TaK2CsGe4 (space group Pbcn); ML-DFT-r2SCAN; predicted energy band gap: 0.87 eV
Zn2PCl (space group I-42d), at 300 K; ML-r2SCAN+rVV10; isotopically pure lattice thermal conductivity: 1.31 W/m·K